Estimated by a model fitted to DFT

| Crystal | Functional | Remark | Result |
|---|---|---|---|
| C15 YNi$_{2}$ (111) grown on hexagonal NiAs (10-10) | ML-estimated r2SCAN+rVV10 | - | work of interfacial separation 3.31 J/m2 |
| α-V$_{2}$C (111) grown on tetragonal BaTe$_{2}$ (100) | ML-estimated r2SCAN+rVV10 | this method failed a lab check: work of separation | work of interfacial separation 2.17 J/m2 |
| orthorhombic HfSi (210) grown on tetragonal MoO$_{2}$ (100) | ML-estimated r2SCAN+rVV10 | - | work of interfacial separation 1.91 J/m2 |
| cubic Ir (111) grown on orthorhombic LaInO$_{3}$ (110) | ML-estimated r2SCAN+rVV10 | this method failed a lab check: work of separation | work of interfacial separation 1.59 J/m2 |
| trigonal SrMg$_{2}$As$_{2}$ (0001) grown on monoclinic MgGeO$_{3}$ (110) | ML-estimated r2SCAN+rVV10 | - | work of interfacial separation 0.8 J/m2 |
| rhombohedral NiS (11-20) grown on spinel ZnCr$_{2}$O$_{4}$ (100) | ML-estimated r2SCAN+rVV10 | this method failed a lab check: work of separation | work of interfacial separation 1.31 J/m2 |
| half-Heusler HoAuSn (110) grown on perovskite KMgH$_{3}$ (110) | ML-estimated r2SCAN+rVV10 | - | work of interfacial separation 1.37 J/m2 |
| TaN (10-11) (P-6m2) grown on β-K$_{2}$SO$_{4}$ (001) | ML-estimated r2SCAN+rVV10 | this method failed a lab check: work of separation | work of interfacial separation 0.87 J/m2 |
| tetragonal GeO$_{2}$ (110) grown on c-BN (110) | ML-estimated r2SCAN+rVV10 | - | work of interfacial separation 0.27 J/m2 |
| R-3m CuRhO2(01-12) on Fm-3m Rb2O(100) | ML-estimated r2SCAN+rVV10 | - | work of interfacial separation 0.58 J/m2 |
| Os (0001) on top of CdF$_{2}$ (110) (fluorite type) | ML-estimated r2SCAN+rVV10 | this method failed a lab check: a work of adhesion's change between two substrates | work of separation (WoS) 1.28 J/m2 |
| P-3m1 Ni2In3(10-10) on Fm-3m Co2MnSi(111) | ML-estimated r2SCAN+rVV10 | - | work of interfacial separation 3.41 J/m2 |
| fcc Ag (100) grown on orthorhombic Sc$_{2}$Se$_{3}$ (001) | ML-estimated r2SCAN+rVV10 | this method failed a lab check: work of separation | work of interfacial separation 0.89 J/m2 |
| cubic LuPd (110) grown on β′-TaRu (111) | ML-estimated r2SCAN+rVV10 | - | work of interfacial separation 3.56 J/m2 |
| B2 YAg (110) grown on orthorhombic Pd$_{7}$Se$_{4}$ (010) | ML-estimated r2SCAN+rVV10 | - | work of interfacial separation 3.58 J/m2 |
| Fe(110) on TiO2(100) (rutile structure) | ML-estimated r2SCAN+rVV10 | this method failed a lab check: a work of adhesion's change between two substrates | work of separation (WoS) 1.59 J/m2 |
| rock-salt HoAs (100) grown on hexagonal TiB$_{2}$ (10-11) | ML-estimated r2SCAN+rVV10 | - | work of interfacial separation 1.88 J/m2 |
| orthorhombic NiGe (101) grown on marcasite-type CuSe$_{2}$ (010) | ML-estimated r2SCAN+rVV10 | - | work of interfacial separation 1.5 J/m2 |
| Ni (111) on top of CaF$_{2}$ (110) (fluorite type) | ML-estimated r2SCAN+rVV10 | this method failed a lab check: a work of adhesion's change between two substrates | work of separation (WoS) 0.59 J/m2 |
| P63/mmc TaS2(0001) on Fm-3m Cu(100) | ML-estimated r2SCAN+rVV10 | - | work of interfacial separation 1.77 J/m2 |
| cubic CsCl (100) grown on cation-ordered rock-salt Li$_{3}$NbO$_{4}$ (100) | ML-estimated r2SCAN+rVV10 | - | work of interfacial separation 0.32 J/m2 |
| orthorhombic BaPbO$_{3}$ (001) grown on orthorhombic LaOS (201) | ML-estimated r2SCAN+rVV10 | - | work of interfacial separation 1.37 J/m2 |
| Fm-3m Ir(111) on Fm-3m HfO2(111) | ML-estimated r2SCAN+rVV10 | this method failed a lab check: work of separation | work of interfacial separation 1.39 J/m2 |
| Fm-3m NbN(100) on P4/nmm ZrS(001) | ML-estimated r2SCAN+rVV10 | - | work of interfacial separation 1.19 J/m2 |